Q: What does an ML model of a learned potential give for amorphous aluminum-germanium-antimony (22 at.% Al, 68 at.% Ge and 10 at.% Sb)?
A: The density (d) is 4.65 g cm⁻³.

Task: estimate the ML model of a learned potential result for amorphous Si21.2Sc11Mg10.2O34.6N23.
Answer: density (d) 3.08 g cm⁻³

Task: estimate the ML model of a learned potential result for amorphous germanium-silicon-selenium (37 at.% Ge, 5 at.% Si and 58 at.% Se).
Answer: density (d) 4.34 g cm⁻³

Q: What does an ML model of a learned potential give for amorphous Ta82Sc18 oxide?
A: The density (d) is 6.09 g cm⁻³.

Task: estimate the ML model of a learned potential result for amorphous As35Ge17Te35S13.
Answer: density (d) 4.72 g cm⁻³

Task: estimate the ML model of a learned potential result for amorphous Si30.6Al7.6O40.2N21.6.
Answer: density (d) 2.66 g cm⁻³

Task: estimate the ML model of a learned potential result for amorphous Y13.8Si12.8Ta9.8O48.9N14.6.
Answer: density (d) 5.36 g cm⁻³

Task: estimate the ML model of a learned potential result for amorphous silicon-arsenic-antimony-selenium (7 at.% Si, 15 at.% As, 23 at.% Sb and 55 at.% Se).
Answer: density (d) 4.55 g cm⁻³

Task: estimate the ML model of a learned potential result for amorphous Al22.1Si16.1Ti2O40.7N19.1.
Answer: density (d) 2.85 g cm⁻³

Q: What does an ML model of a learned potential give for amorphous Al50Sr40Si10 oxide?
A: The density (d) is 3.51 g cm⁻³.

Task: estimate the ML model of a learned potential result for amorphous gallium-tellurium-sulfur (19 at.% Ga, 71 at.% Te and 10 at.% S).
Answer: density (d) 5.30 g cm⁻³

Q: What does an ML model of a learned potential give for amorphous Ge15As13Te72?
A: The density (d) is 5.36 g cm⁻³.

Q: What does an ML model of a learned potential give for amorphous germanium-antimony-selenium-sulfur (12 at.% Ge, 18 at.% Sb, 57 at.% Se and 13 at.% S)?
A: The density (d) is 4.37 g cm⁻³.

Task: estimate the ML model of a learned potential result for amorphous Si20.1La10.8Sc5O64.
Answer: density (d) 3.84 g cm⁻³

Task: estimate the ML model of a learned potential result for amorphous Mg63Al28Ti5Si4 oxide.
Answer: density (d) 2.96 g cm⁻³

Q: What does an ML model of a learned potential give for amorphous Y-doped SiO2 (12 cation % Y)?
A: The density (d) is 2.49 g cm⁻³.